# Properties predicted by machine learning for materials that may not exist (not calculations)

Na2Cu2TeO6 (001) surface [C2/m, #12] by an ML model of the study of adsorption in HSE06 (starting from r2SCAN's structures) -> CO adsorption energy (HSE06) -0.4 eV